Learned estimates of DFT results for materials that may not exist (not calculations).

Calculations on the a-Si$_{0.7}$La$_{0.3}$O$_{1.85}$–4H-SiC interface with ML-r2SCAN with hybrid band edges (remark: a learned potential made the glass; this method failed a lab check) yield a conduction band offset (Si$_{0.7}$La$_{0.3}$O$_{1.85}$ relative to 4H-SiC) of 2.3 eV.
Calculations on the (32-51) surface plane of Br$_6$GaRb$_2$Sc in R-3 with ML-r2SCAN+rVV10 yield a surface energy of 0.2 J m-2.
With ML-DFT (r2SCAN), we obtain for Al on Zr's site in ZrSiO4 in I41/amd (remark: further charges may be stable) a (0/1-) CTL above the VBM of 1.2 eV.
With ML-r2SCAN with hybrid band edges, we obtain for the a-Ga$_{0.8}$Al$_{0.2}$O$_{1.5}$–Ge interface (remark: a learned potential made the glass; this method failed a lab check) a conduction band offset (Ga$_{0.8}$Al$_{0.2}$O$_{1.5}$ relative to Ge) of 0.6 eV.
Calculations on a 413 MAX phase AlTi$_4$N$_3$ (0001) contact on monoclinic Zn$_2$V$_2$O$_7$ (110) with ML-r2SCAN+rVV10 with HSE06 band edges (remark: this method failed a lab check) yield a barrier height Φ$_{Bn}$ of 0.2 eV.
With ML-r2SCAN+rVV10, we obtain for As$_{16}$S$_{17}$ in P1 a G of 5 GPa.
With ML-DFT (r2SCAN), we obtain for the crystalline Hf$_3$Pd–a-Al$_2$O$_3$ interface, with 2 O/nm² at the interface (remark: a learned potential made the glass; this method failed a lab check) an EWF of 3.7 eV.
Calculations on Se-Ga glass (34 at.% Ga, balance Se) with ML-r2SCAN with HSE06's shift (remark: a learned potential made the glass; this method failed a lab check) yield an estimated Tauc band gap of 1.6 eV.